# Predictions of a model fitted to DFT for real and hypothetical materials (not simulated directly)

compound & space group & case & method & remark & result \\
\hline
monolayer ZrS2 on Mg(0001) & - & - & ML-r2SCAN+rVV10 & - & ideal work of separation (unrelaxed) 1.1 J/m2 \\
rhenium/germanium(110) interface & - & - & ML-r2SCAN with HSE06 band edges & this method failed a lab check & n-type barrier height 0.5 eV \\
Ca2CuHfTe5 & P-31m & - & ML-DFT-r2SCAN & - & predicted VBM–CBM gap 0.0 eV \\
Al3O8 & C2/m & - & ML-r2SCAN+U+rVV10 & - & B0 109 GPa \\
Ag2ZnSiSe3S & P-1 & - & ML-DFT-HSE06 & - & predicted VBM–CBM gap 2.0 eV \\
ZrNiGa & P6̄2m, hexagonal & - & ML-DFT-r2SCAN & - & modulus of rigidity 82 GPa \\
a-SiO₂/a-HfO₂ (oxide layer: 75% Sn + 25% W) & - & - & ML-DFT-r2SCAN & a learned potential made the glass; this method failed a lab check; the HfO2 is largely crystalline & shift in threshold voltage -0.13 V \\
Y₇HfZr₈N₁₆ & C2/m, monoclinic & - & ML-DFT-r2SCAN & - & predicted VBM–CBM gap 0.0 eV \\
72HfO₂-28ZnO glass (mol%) & - & - & ML-r2SCAN+rVV10 & a learned potential made the glass & tensile modulus 136 GPa \\
ordered K₀.₈₇₅Li₀.₁₂₅Si & Pa3̄, cubic & - & ML-DFT-r2SCAN & - & B0 18 GPa \\
amorphous Al85B12Zr3 oxynitride with 28% N & - & - & ML-r2SCAN+rVV10 & a learned potential made the glass & gravimetric density 3.1 g/cm3 \\
β-AlGaO₃/β-In₀.₅Al₀.₅GaO₃ interface grown on β-Al₀.₅Ga₁.₅O₃(2̄01) & - & - & an ML model of a dielectric-dependent hybrid + spin-orbit coupling & this method failed a lab check & conduction band step from β-AlGaO₃ to β-Al₀.₅In₀.₅GaO₃ -0.8 eV \\
magnesium titanate (MgTiO₃) & R3̄, rhombohedral & Mg diffusion via vacancies, ion charge: 2, path: the easiest & ML-r2SCAN on a learned potential's paths & - & migration energy ΔEm 1.2 eV \\
Mg & Fm-3m & dilute Mn solute & ML-DFT-r2SCAN & - & enthalpy of solution from the pure element 0.4 eV \\
TiZrO4 & I-4m2 & Ti migration by the interstitial mechanism, charge: 4, path: the easiest & ML-r2SCAN on a learned potential's paths & - & migration energy ΔEm 1.6 eV \\
Nd₄Th₆Fe₃Ir & P6₃mc, hexagonal & - & ML-DFT-PBEsol & - & B0 67 GPa \\
Pt(001) on LaAlO3(10−14) (rhombohedral perovskite structure) & - & - & ML-r2SCAN+rVV10 & this method failed a lab check & work of separation (WoS) 1.5 J/m2 \\
Sr3ZnTe4 & R-3c & - & ML-r2SCAN+rVV10 & - & B0 33 GPa \\
MgS₀.₅₆₂₅Se₀.₃₁₂₅Te₀.₁₂₅/Mg₀.₈₁₂₅Zn₀.₁₈₇₅Se interface grown on InP(110) & - & - & ML-HSE06 + spin-orbit coupling & this method failed a lab check & valence band step from Zn₀.₁₈₇₅Mg₀.₈₁₂₅Se to MgS₀.₅₆₂₅Se₀.₃₁₂₅Te₀.₁₂₅ 0.2 eV \\
monolayer WSi2N4 on VSe2 & - & - & ML-r2SCAN+rVV10 & - & ideal work of separation (unrelaxed) 0.3 J/m2 \\
gallium antimonide (111)B/zinc metagermanate (0001) heterojunction, coincidence cell 2 & - & - & ML-r2SCAN+rVV10 with HSE06 band edges & - & valence band step from ZnGeO₃ to GaSb 3.7 eV \\
Al with Rh in solid solution (400 K) & - & - & ML-DFT-r2SCAN & - & free energy of solute segregation to grain boundaries -0.5 eV \\
beryllium aluminate (100)/orthorhombic strontium zirconate (010) heterojunction & - & - & ML-r2SCAN+rVV10 with HSE06 band edges & - & valence band step from SrZrO₃ to BeAl₂O₄ -0.2 eV \\
85WO₃-15GeO₂ glass (mol%) & - & - & ML-r2SCAN+rVV10 & a learned potential made the glass & formation energy -2.2 eV/atom \\